Q: What does ML-r2SCAN give for Sr23Mg2Ag10Au6 [C2/m, #12]?
A: The estimated energy gap is 0.00 eV.